ML estimates for possibly hypothetical materials (not first-principles results).

We ran ML-r2SCAN on the LaTiRh (100) surface in P4/nmm, no. 129 and found that its E_vac − E_F is 3.03 eV.
When antisite hafnium on the silver sublattice (Hf_Ag) in Ag2HfO2Se in C2/m, no. 12 (Δμ at the growth limit of lowest defect ΔH_f) is calculated with ML-r2SCAN with HSE06 band edges (remark: further charges may be stable), the formation energy (E_F = E_g/2) is 4.19 eV.
When a-YTaOx (Y:Ta = 75:25) is calculated with ML-r2SCAN with HSE06's shift (remark: a learned potential made the glass; this method failed a lab check), the estimated Tauc band gap is 5.11 eV.
When RaCo3SnF13 in R-3, no. 148 is calculated with ML-r2SCAN+U+rVV10, the E_f is -2.66 eV per atom.
We ran ML-r2SCAN on an Ir3Ru/a-ZrO2 gate stack (remark: a learned potential made the glass) and found that its unrelaxed work of separation is 2.03 J/m².
When amorphous Ge31Te27Se42 is calculated with ML-r2SCAN (remark: a learned potential made the glass), the static k value is 13.5.
When aluminum incorporated on the titanium sublattice (Al_Ti) in TiSnO4 in Cmmm, no. 65 is calculated with an ML model of the study of a defect (r2SCAN, against HSE06's band edges) (remark: further charges may be stable), the ΔH_f of the defect at E_F = E_VBM + E_g/2 in its most favorable growth limit is 0.57 eV.
When fluorine incorporated on the selenium sublattice (F_Se) in Ag2CdSiTe3Se in Cm, no. 8 is calculated with ML-HSE06 (remark: further charges may be stable), the (0/+) donor level above the valence band is 1.11 eV.
We ran ML-r2SCAN on a-Ga-Al-Ti-O-N (cation ratio Ga:Al:Ti = 46:38:16, N/(N+O) = 0.36) (remark: a learned potential made the glass) and found that its ΔE_form is -2.07 eV per atom.
When the S5Al9 (0001) surface in R-3m, no. 166 is calculated with ML-r2SCAN, the E_vac − E_F is 4.65 eV.
We ran ML-r2SCAN on the Sc2Sb/AlGaN2 (000-1) interface and found that its interfacial energy is -0.71 J/m².
When CaAg2CrO5 in I4/mcm, no. 140 is calculated with ML-HSE06, the optical dielectric constant is 5.72.
We ran ML-r2SCAN+rVV10 on a neutral nitrogen vacancy (V_N) in CHCuN7 in P2_12_12_1, no. 19 (N-rich conditions) and found that its formation energy E_f is -0.05 eV.
When tin diffusion via vacancies in SnGe3Se4 in Pm, no. 6 (ion charge: 1, path: the easiest) is calculated with ML-HSE06 on a learned potential's paths, the migration barrier is 1.02 eV.
We ran ML-r2SCAN+rVV10 on a-BiSiAlOx (Bi:Si:Al = 50:31:19) (remark: a learned potential made the glass) and found that its ρ is 6.07 g cm⁻³.
We ran ML-r2SCAN on La16Mg2Zr2GaPt3 in Fmm2, no. 42 and found that its plasma frequency is 1.77 eV.
When the (110) surface of Pd2Rh in Immm is calculated with ML-RPBE, the H adsorption energy (RPBE) is -0.40 eV.
When amorphous B50C35Si10H5 at 2.229 g/cm³ is calculated with ML-r2SCAN+rVV10 (remark: a learned potential made the glass), the per-atom formation energy is 0.28 eV per atom.
We ran ML-r2SCAN on the Li_Zn–Zn_Li double antisite in LiZn(ZrSe3)(SeH) in Pmn2_1, no. 31 (charge: 0) and found that its E_f (close antisite pair) is 0.36 eV.
When CuZn(110) on MoSi-ended Mo3Si(001) (A15 structure) is calculated with ML-r2SCAN+rVV10 (remark: this method failed a lab check), the work of separation (WoS) is 3.21 J/m².
When tetragonal Cu2ZnGeS4 (103) with a tetragonal InGaAs2 (100) [zincblende (110)] overlayer is calculated with ML-r2SCAN+rVV10 (remark: this method failed a lab check), the work of interfacial separation is 0.89 J/m².
When a neutral neodymium vacancy (V_Nd) in Nd2SnS4 in I-42d, no. 122 (Nd-rich conditions) is calculated with ML-r2SCAN+rVV10, the formation energy E_f is 7.13 eV.
We ran ML-r2SCAN+rVV10 on a-WZnMgOx (W:Zn:Mg = 67:24:9) (remark: a learned potential made the glass) and found that its modulus of elasticity in tension is 44.8 GPa.
We ran ML-r2SCAN+rVV10 on C16H17NO5 in P-1 and found that its B_0 is 14.1 GPa.